{"formula": "Li4Au2InSn", "sg": "P4/mmm, no. 123", "xc": "ML-DFT-r2SCAN", "transverse sound speed [km/s]": 1.7}
{"formula": "NiPdAlO6", "sg": "P4_2nm, no. 102", "xc": "ML-r²SCAN+U", "transverse sound speed [km/s]": 4.4}
{"formula": "K2Mn3(HAsO3)4", "sg": "P2/c, no. 13", "xc": "ML-r²SCAN+U", "transverse sound speed [km/s]": 2.3}
{"formula": "TiTa3V8", "sg": "P3m1", "xc": "ML-DFT-r2SCAN", "transverse sound speed [km/s]": 1.9}